# Neural-network predictions

an ML model of a dielectric-dependent hybrid+SOC predicts that the SrSnO3–BaTi0.25Ge0.75O3 heterointerface (substrate: SrSnO3(001)) (remark: this method failed a lab check) has a conduction band offset ΔE_c (positive if lower in SrSnO3) of -0.50 eV.

ML-r2SCAN gives Ba3GeAs in P21/m a bulk elastic modulus of 24.6 GPa.

ML-r²SCAN+rVV10 with HSE06 band edges predicts that a Zr_Ga center in Ga4Sb3As in I-42m (at the defect's most favorable μ limit) (remark: further charges may be stable) has a midgap formation energy of 2.42 eV.

ML-HSE06 predicts that a Co_B center in boron thiophosphate (BPS4) in I222 (remark: further charges may be stable) has a charge-state transition level (0/1-) referenced to the VBM of 1.05 eV.

ML-HSE06+SOC gives MgS0.25Te0.75/InSb on In0.0625Ga0.9375Sb(001) (remark: this method failed a lab check) a valence band offset ΔE_v (positive if lower in InSb) of -1.70 eV.

an ML model of the study of adsorption in HSE06+D4 (starting from r²SCAN's structures) predicts that the (101) surface plane of Os4BaSi4 in I4/m has a HSE06-D4 E_ad of H of -1.00 eV.

ML-r2SCAN predicts that the (201) surface plane of Ga3Gd3Sm6CS2 in Cmmm has an electron work function of 3.08 eV.

ML-r²SCAN+rVV10 predicts that MgAg2SiTe4 in I-42m has an average lattice thermal conductivity κ_L at 300 K without isotope scattering (Boltzmann transport equation, r2SCAN) of 1.02 W/m·K.

ML-HSE06 gives the (101) surface plane of GaSbS3 in Pnma (from the bulk band edges) a valence band maximum below the vacuum level of 6.00 eV.

ML-r2SCAN gives Nb3In on AlGaN2(10-10) a specific interfacial energy of 1.10 J/m².

ML-r2SCAN predicts that a film of MoNb on SiO2 (remark: a learned potential made the glass; this method failed a lab check) has an effective work function of 3.93 eV.

ML-r2SCAN gives Er3Si5 on a Cd2SeTe(110) substrate a specific interfacial energy of -0.31 J/m².

ML-DD-r²SCANH with spin-orbit coupling gives Sn5Rb6Cs4Se15 in C2/m a predicted band gap E_g of 3.42 eV.

ML-r²SCAN+rVV10 predicts that the hexagonal VB2(10-12)/cubic SrTiO3(100) interface, lattice match 3 (remark: this method failed a lab check) has an interfacial work of separation of 2.59 J/m².

ML-r2SCAN predicts that the (13-1) surface plane of Bi2InN in P1 has an electron work function of 3.94 eV.

ML-r²SCAN+U predicts that YGeGaO5 in Pbam (at 300 K) has a κ_L (isotopically pure) of 8.9 W/m·K.